# Estimates from a network trained on simulations for possibly hypothetical materials (not calculations)

With ML-r2SCAN+rVV10 with HSE06 band edges, we obtain for Br on O's site in BaLaScZrO6 (space group P21/m) (in the growth that favours it most) (remark: further charges may be stable) a defect formation enthalpy with the Fermi energy at midgap of 1.33 eV.
Calculations on Tc(10-10) on BaCO3(100) with ML-r2SCAN+rVV10 with HSE06 band edges (remark: this method failed a lab check) yield an n-type Schottky barrier of 2.51 eV.
Calculations on RbBa2CoO6 (space group P21/c, No. 14) with ML-r2SCAN meta-GGA yield a ΔEf of -1.70 eV atom⁻¹.
With ML-r2SCAN meta-GGA, we obtain for Bi3CdAlS7 (space group P63) a me* of 0.66 m_0.
With ML-r2SCAN with hybrid band edges, we obtain for a-Lu0.6Ti0.4O1.7 on top of Ge (remark: a learned potential made the glass; this method failed a lab check) a conduction band discontinuity (Lu0.6Ti0.4O1.7 relative to Ge) of 2.15 eV.
With ML-r2SCAN+D3, we obtain for non-crystalline S59Se16Si25 (remark: a learned potential made the glass) a predicted bandgap without tail states of 2.69 eV.
With ML-r2SCAN meta-GGA, we obtain for the (11-21) facet of TbPdIn (space group P-62m, No. 189) a specific surface energy of 1.13 J/m².
Calculations on non-crystalline Y0.84Ti0.16O1.58 with ML-r2SCAN meta-GGA (remark: a learned potential made the glass) yield a low-frequency dielectric constant of 19.7.
Calculations on CaMg6BaO8 (space group P21/m, No. 11) with ML-r2SCAN+U yield a me* of 0.48 m_0.
With ML-DD-RSH-CAM, we obtain for substitutional N on the O site in Ra2PaTiO6 (space group Fm-3m, No. 225) (remark: further charges may be stable) a (0/-1) level relative to the valence band maximum of 1.24 eV.
With ML-r2SCAN+rVV10, we obtain for C6H6BrN5 (space group P21) a me* of 6.6 m_0.
Calculations on Cu3W2O8(OH)2 (space group P-1, No. 2) with ML-r2SCAN meta-GGA yield a hole effective mass mh* of 9.8 m_0.
With an ML model of a learned potential, we obtain for amorphous Mg50Sc30Si20 oxide a volumetric mass density of 3.19 g/cm³.
With ML-r2SCAN meta-GGA, we obtain for CsLi3Mg2Sc2F14 (space group I-4, No. 82) a hole effective mass mh* of 22.1 m_0.
With ML-r2SCAN, quasi-harmonic to first order, we obtain for Sr2Li3La4Ga21 (space group C222) a r²SCAN orientation-averaged coefficient of linear thermal expansion at 300 K of 17.2 ppm/°C.
Calculations on a Se-on-N antisite in Hf2N2Se (space group P-3m1, No. 164) with ML-r2SCAN with HSE06 band edges (remark: further charges may be stable) yield a (+1/0) level relative to the valence band maximum of 1.41 eV.